At the ML-r²SCAN+U shifted to the HSE06 gap level, barium cadmium niobate (P-3m1) shows a n(E ⊥ c) at 589 nm of 2.17.

According to ML-r²SCAN shifted to the HSE06 gap, SrAlGeH (P3m1) has a n(E ⊥ c) at 589 nm of 4.51.

At the ML-r²SCAN shifted to the HSE06 gap level, Mg7CoH14F2 (R-3) shows a n(E ⊥ c) at 589 nm of 1.84.

According to ML-r²SCAN+rVV10 shifted to the HSE06 gap, GaAsSe$_{4}$ (I-4) has a n(E ⊥ c) at 589 nm of 3.22.